A fitted model's guesses:

ML-r²SCAN+rVV10 predicts that CsKO [P-1] has a predicted band gap of 1.79 eV.